# Neural-network predictions for possibly hypothetical materials (not simulated directly)

crystal & method & remark & density ρ [g cm⁻³] \\
\hline
amorphous Zn–W–Ge–O (35.9 at.% Zn, 6.1 at.% W, 1.3 at.% Ge and 56.7 at.% O) & ML-r2SCAN+rVV10 & a learned potential made the glass & 5.9 \\
amorphous Hf49Ta26Si25 oxide & ML-r2SCAN+rVV10 & a learned potential made the glass & 7.0 \\
amorphous Si–B–Y–O (25.5 at.% Si, 4.9 at.% B, 4.5 at.% Y and 65.1 at.% O) & ML-r2SCAN+rVV10 & a learned potential made the glass & 2.6 \\
amorphous SnSe (atomic ratio Sn:Se = 9:91) & ML-r2SCAN+rVV10 & a learned potential made the glass & 4.4 \\
amorphous Se68Ca25Zn7 oxide & ML-r2SCAN+rVV10 & a learned potential made the glass & 4.0 \\
amorphous Ti–Sr–Zr–Hf–O (22.9 at.% Ti, 7.5 at.% Sr, 2.9 at.% Zr, 2.5 at.% Hf and 64.2 at.% O) & ML-r2SCAN+rVV10 & a learned potential made the glass & 4.6 \\
amorphous Bi oxynitride with 40% N & ML-r2SCAN+rVV10 & a learned potential made the glass & 8.0 \\
amorphous As22Ti71Se7 & ML-r2SCAN+rVV10 & a learned potential made the glass & 5.1 \\
amorphous FeMoB (atomic ratio Fe:Mo:B = 79:5:16) & ML-DFT (r2SCAN) & a learned potential made the glass & 7.6 \\
amorphous Co59B35Ga6 & ML-DFT (r2SCAN) & a learned potential made the glass & 7.9 \\
amorphous GeSbTe (atomic ratio Ge:Sb:Te = 13:31:56) & ML-r2SCAN+rVV10 & a learned potential made the glass & 5.8 \\
amorphous Fe48Si46Ge6 oxide & ML-r2SCAN+rVV10 & a learned potential made the glass & 3.3 \\
amorphous Hf–Ti–O (27.7 at.% Hf, 5.7 at.% Ti and 66.7 at.% O) & ML-r2SCAN+rVV10 & a learned potential made the glass & 8.7 \\
amorphous ZrCoTa (atomic ratio Zr:Co:Ta = 45:39:16) & ML-DFT (r2SCAN) & a learned potential made the glass & 9.0 \\
amorphous Mo64Al20B16 oxynitride with 18% N & ML-r2SCAN+rVV10 & a learned potential made the glass & 4.6 \\
amorphous GeSiTe (atomic ratio Ge:Si:Te = 13:37:50) & ML-r2SCAN+rVV10 & a learned potential made the glass & 4.4 \\
amorphous Sn70Zn20Ga10 oxide & ML-r2SCAN+rVV10 & a learned potential made the glass & 6.4 \\
amorphous SiTeS (atomic ratio Si:Te:S = 15:48:37) & ML-r2SCAN+rVV10 & a learned potential made the glass & 4.0 \\
amorphous Ge–Si–Te–O (24 at.% Ge, 6.3 at.% Si, 3 at.% Te and 66.7 at.% O) & ML-r2SCAN+rVV10 & a learned potential made the glass & 3.6 \\
amorphous Fe53Zr28Nb11Mo8 & ML-DFT (r2SCAN) & a learned potential made the glass & 7.6 \\
amorphous NiPN (atomic ratio Ni:P:N = 68:11:21) & ML-DFT (r2SCAN) & a learned potential made the glass & 7.3 \\
amorphous Ti–Y–Ta–O (25 at.% Ti, 4.3 at.% Y, 4 at.% Ta and 66.6 at.% O) & ML-r2SCAN+rVV10 & a learned potential made the glass & 4.8 \\
amorphous FeCoB (atomic ratio Fe:Co:B = 59:14:27) & ML-DFT (r2SCAN) & a learned potential made the glass & 7.4 \\
amorphous As61Ca9Sn12S18 & ML-r2SCAN+rVV10 & a learned potential made the glass & 4.6 \\
amorphous SbPTeSe (atomic ratio Sb:P:Te:Se = 22:18:52:8) & ML-r2SCAN+rVV10 & a learned potential made the glass & 5.3 \\
amorphous Hf65La31Si4 oxynitride with 50% N & ML-r2SCAN+rVV10 & a learned potential made the glass & 8.4 \\
amorphous Sn–Ge–In–O (25 at.% Sn, 6.4 at.% Ge, 2.4 at.% In and 66.3 at.% O) & ML-r2SCAN+rVV10 & a learned potential made the glass & 6.2 \\
amorphous Nb–Ti–P–O (20.1 at.% Nb, 7.1 at.% Ti, 2.4 at.% P and 70.4 at.% O) & ML-r2SCAN+rVV10 & a learned potential made the glass & 4.0 \\
amorphous Si–B–Pb–O–N (30.1 at.% Si, 2.9 at.% B, 2.9 at.% Pb, 57.7 at.% O and 6.4 at.% N) & ML-r2SCAN+rVV10 & a learned potential made the glass & 2.7 \\
amorphous Hf–Ta–P–Zr–O (12.1 at.% Hf, 8 at.% Ta, 6.2 at.% P, 4.6 at.% Zr and 69 at.% O) & ML-r2SCAN+rVV10 & a learned potential made the glass & 6.7 \\
amorphous Si–B–O–N (33.5 at.% Si, 3.7 at.% B, 43.3 at.% O and 19.5 at.% N) & ML-r2SCAN+rVV10 & a learned potential made the glass & 2.4 \\
amorphous Al–Zn–O (33.7 at.% Al, 7.9 at.% Zn and 58.4 at.% O) & ML-r2SCAN+rVV10 & a learned potential made the glass & 3.5 \\